Estimated by a model fitted to DFT

| crystal | symmetry | system | functional | remark | result |
|---|---|---|---|---|---|
| monoclinic HfO2 | - | complex of Cu substituting for Hf and Lu substituting for Hf | surrogate HSE06 | shallow levels aren't counted | ε(+1/0) referenced to the valence band edge 0.44 eV |
| zinc-blende GaAs | - | nearest-neighbour configuration of Ta at a site normally held by Ga and a vacant Ga site | ML-estimated HSE06 | shallow levels aren't counted | ε(+1/0) above the valence band maximum 0.01 eV |
| rutile GeO2 | P42/mnm | interstitial C as a nearest neighbour of Ga at a site normally held by Ge | ML-HSE06 | - | Fermi-level-dependent binding energy at the conduction band's bottom 0.28 eV |
| diamond cubic Si | - | C interstitial and one Cl atom in an interstitial position side by side | estimated HSE06 | - | binding energy (positive if they attract) (C_i(-1) + Cl_i(0) → C_i–Cl_i(-1)) 2.23 eV |
| SiC | F-43m | N hopping via vacancies, 3C, on C's site, paired with a vacancy of C, charge 0 | ML-estimated r2SCAN | - | long-range migration barrier 3.82 eV |
| wurtzite GaN | P63mc | Li on Ga's site next to interstitial vanadium (V, which isn't a vacancy) | estimated HSE06 hybrid DFT | - | binding energy of the complex (positive means attraction) for Fermi level at the conduction band minimum 1.99 eV |
| β-Ga2O3 | - | Li_Ga substitution next to a Cu_i interstitial | ML-estimated HSE06 | - | energy released by the reaction Li_Ga(-2) + Cu_i(+2) → Li_Ga–Cu_i(0) 2.83 eV |
| α-Al2O3 | - | Te_O with a neighbouring V_O carrying total charge -2 | ML-r2SCAN | - | migration enthalpy 5.25 eV |
| hafnon, HfSiO4 | - | P_O-Zn_Si pair | ML-predicted HSE06 | - | charge-conserving binding energy for P_O(+5) + Zn_Si(0) → P_O–Zn_Si(+5) 4.8 eV |
| AlN | P63mc | Lu interstitial, q = +3, wurtzite | ML-estimated r2SCAN | - | kinetic barrier to long-range diffusion 1.54 eV |
| Cu2O | Pn-3m | interstitial Li next to interstitial Li | ML-HSE06 | - | binding energy (positive if they attract) (Li_i(+1) + Li_i(+1) → Li_i–Li_i(+2)) -0.35 eV |
| AlAs | - | vacancy-mediated N_As (V_As partner), q = 0, zinc-blende | estimated r2SCAN | - | migration barrier 2.62 eV |
| diamond-cubic Ge | - | B substituting for Ge next to O substituting for Ge | surrogate HSE06 | - | complex binding energy for total charge 0 0.4 eV |
| bixbyite In2O3 | - | complex of the Si_In substitutional defect and a single Cl interstitial at nearest-neighbour separation | estimated HSE06 | - | energy lowering upon pairing, Si_In(+1) + Cl_i(+1) → Si_In–Cl_i(+2) 0.3 eV |
| C | - | interstitial Zn atom with charge +2, diamond-cubic | ML-estimated r2SCAN | - | migration energy 1.51 eV |
| β-Si3N4 | - | zirconium atom occupying a silicon site beside an indium atom occupying a silicon site | ML-predicted HSE06 | - | defect-pair binding energy for In_Si(0) + Zr_Si(0) → In_Si–Zr_Si(0) 0.08 eV |
| SnO2 | - | Nb_int carrying total charge +5, rutile | ML-r2SCAN | - | activation energy for migration 1.11 eV |
| anatase TiO2 | - | iron interstitial beside tungsten substituting for titanium | ML-estimated HSE06 | - | binding energy of the pair in charge state +4 -0.3 eV |
| CaF2 | Fm-3m | Nb_int^+1, fluorite-type | ML-estimated r2SCAN | - | hopping barrier for long-range diffusion 1.73 eV |
| monoclinic ZrO2 | P21/c | Ba on Zr's site next to interstitial Mn | estimated HSE06 | shallow levels aren't counted | transition level below conduction band (+2/+1) 3.61 eV |
| CuAu-I ordered InGaAs2 | P-4m2 | 1NN complex of Sc on the Ga sublattice with interstitial Ga, an ordered alloy | ML-estimated HSE06 | shallow levels aren't counted | E(+3/+1) − E_VBM 0.28 eV |
| orthorhombic Si2N2O | - | C on N's site next to In on Si's site | surrogate HSE06 | - | binding energy (Fermi level at the conduction band's bottom) -1.14 eV |
| 3C-GaP | - | complex of a carbon atom occupying a gallium site and niobium at a gallium site | ML-HSE06 | - | reaction energy gain for C_Ga(+1) + Nb_Ga(0) → C_Ga–Nb_Ga(+1) 0.36 eV |
| hexagonal BN | - | one Si atom in place of a host N atom in the first coordination shell of Be occupying one B site | ML-predicted HSE06 | - | binding energy when E_F lies at the conduction band's bottom -1.2 eV |
| bixbyite Y2O3 | - | single H interstitial with C at a site normally held by O as its nearest neighbour | surrogate HSE06 | shallow levels aren't counted | ε(-1/-3) above the valence band maximum 4.78 eV |